Machine-learning estimates, not calculations

With ML-r2SCAN+rVV10, we obtain for a film of orthorhombic PtGeSe(010) on loellingite FeAs2(101) an ideal work of separation of 1.61 J/m^2. Calculations on a film of γ′-Cu3Al(100) on cubic Cu3Au(111) with ML-r2SCAN+rVV10 yield an ideal work of separation of 3.37 J/m^2. With ML-r2SCAN+rVV10, we obtain for P-31c Ti3O(0001) on P63/mmc LiNbO2(0001) (remark: this method failed a lab check: work of separation) an ideal work of separation of 1.09 J/m^2. Calculations on a film of β-PbF2(111) on cubic GaSb(111)B with ML-r2SCAN+rVV10 yield an ideal work of separation of 0.42 J/m^2.